Values estimated by a neural network for known or invented materials (not first-principles results):

Within ML-r²SCAN+rVV10, the (114) surface of MgZnSe2 (P-4m2) is found to have a VBM depth below vacuum of 6.23 eV. tetragonal CuAl2SbSe2(100) (#119) was studied in ML-r²SCAN+rVV10, where its VBM depth below vacuum equals 5.01 eV.